Surrogate-model predictions

## monoclinic ZrO<sub>2</sub> in P2<sub>1</sub>/c, La<sub>Zr</sub>-Sn<sub>Zr</sub> complex
ML-DFT-HSE06 results
binding energy (positive if they attract) (La_Zr(0) + Sn_Zr(0) → La_Zr–Sn_Zr(0)): 0.43 eV